# Neural-network predictions for possibly hypothetical materials

compound & symmetry & method & surface formation energy [J/m^2] \\
\hline
SrCaLu$_{2}$O$_{5}$ (110) surface & Cmc2$_{1}$, No. 36 & ML-r2SCAN+U & 1.20 \\